Estimates for ideal, clean interfaces

According to ML-estimated r²SCAN+rVV10, I4/mmm Pa(101) on R-3m Pt2Te3(0001) has a work of separation (WoS) of 1.89 J m-2.
According to ML-estimated r²SCAN+rVV10, P63/mmc Ti2InN(0001) on R-3 MgPSe3(0001) (remark: this method failed a lab check: work of separation) has a work of separation (WoS) of 3.35 J m-2.
According to ML-estimated r²SCAN+rVV10, Ti3O (10-10) (P-31c) deposited on Yb (110) (Fm-3m) has a work of separation (WoS) of 1.92 J m-2.
At the ML-estimated r²SCAN+rVV10 level, Na3AgO2 (001) (Ibam) deposited on CaTiO3 (010) (Pnma) shows a work of separation (WoS) of 1.64 J m-2.
According to ML-estimated r²SCAN+rVV10, ThNi2 (0001) (P6/mmm) deposited on Cs2P3 (111) (Fmmm) (remark: this method failed a lab check: work of separation) has a work of separation (WoS) of 1.1 J m-2.
At the ML-estimated r²SCAN+rVV10 level, Pd20Te7 (11-20) (R-3) deposited on Ru (10-11) (P63/mmc) shows a work of separation (WoS) of 3.59 J m-2.
At the ML-estimated r²SCAN+rVV10 level, Fm-3m La(111) on Pm-3m FeNi3(111) shows a work of separation (WoS) of 3.53 J m-2.
According to ML-estimated r²SCAN+rVV10, Y2C (10-14) (R-3m) deposited on Ca3VN3 (010) (Cmcm) (remark: this method failed a lab check: work of separation) has a work of separation (WoS) of 1.06 J m-2.
According to ML-estimated r²SCAN+rVV10, Ta (100) (Im-3m) deposited on FeCo (110) (Pm-3m) has a work of separation (WoS) of 4.25 J m-2.
According to ML-estimated r²SCAN+rVV10, the olivine-structured BeAl2O4 (100)/CuZn (110) interface (remark: this method failed a lab check: a work of adhesion's change between two substrates) has an interfacial cleavage energy of 1.31 J m-2.
According to ML-estimated r²SCAN+rVV10, PrCd (100) (Pm-3m) deposited on InBi (001) (P4/nmm) has a work of separation (WoS) of 1.73 J m-2.
At the ML-estimated r²SCAN+rVV10 level, P4/nmm InBi(001) on I41md TaAs(001) shows a work of separation (WoS) of 1.77 J m-2.